Estimates for ideal, clean interfaces

Calculations on Fm-3m Rh2P(100) on P-6m2 WC(10-10) with ML-predicted r²SCAN+rVV10 yield a work of separation per unit area of 5.1 J/m².

Calculations on Pm-3m TmMg (110) on an I4/mmm MoSi<sub>2</sub> (001) substrate with ML-predicted r²SCAN+rVV10 yield a work of separation per unit area of 3.5 J/m².

Calculations on Sb (0001) in contact with BaO-ended cubic perovskite-structured BaSnO<sub>3</sub> (001) with ML-predicted r²SCAN+rVV10 (remark: this method failed a lab check: a work of adhesion's change between two substrates) yield an interface separation energy of 0.4 J/m².

Calculations on I4<sub>1</sub>/amd Mo<sub>2</sub>N (001) on a Pnma NiGe (011) substrate with ML-predicted r²SCAN+rVV10 yield a work of separation per unit area of 2.5 J/m².